Estimates for ideal, clean interfaces

According to estimated r2SCAN+rVV10, Fm-3m LaTe(100) on Pnma Sr3SiO(010) (remark: this method failed a lab check: work of separation) has an interfacial work of separation of 0.84 J/m2.
At the estimated r2SCAN+rVV10 level, R-3c Ni3C(01-12) on I41/a BaAu2O4(110) (remark: this method failed a lab check: work of separation) shows an interfacial work of separation of 3.03 J/m2.
According to estimated r2SCAN+rVV10, Pbcn FeAl₃Si₂(110) on top of P3̄m1 SrMg₂Sb₂(0001) (remark: this method failed a lab check: work of separation) has an interfacial work of separation of 1.22 J/m2.
According to estimated r2SCAN+rVV10, Pnma GdScO₃(100) on top of Pbam Bi₂Al₄O₉(010) has an interfacial work of separation of 0.84 J/m2.